Estimated by a model fitted to DFT

[surrogate HSE06] wurtzite ZnO, lithium–iron defect pair (Li_Zn–Fe_Zn) (remark: shallow levels aren't counted): charge-state transition level (+/0) referenced to the VBM = 0.44 eV
[ML-estimated HSE06] alpha-SnO, germanium–carbon defect pair (Ge_Sn–C_Sn) (remark: shallow levels aren't counted): charge-state transition level (2+/0) referenced to the VBM = 0.25 eV
[ML-HSE06] corundum (Al2O3), scandium–carbon defect pair (Sc_Al–C_O) (remark: shallow levels aren't counted): charge-state transition level (2+/+) referenced to the VBM = 2.93 eV
[ML-predicted HSE06] diamond cubic Si in Fd-3m, #227, silicon–nitrogen defect pair (Si_i–N_Si) (remark: shallow levels aren't counted): charge-state transition level (+/-) referenced to the VBM = 0.66 eV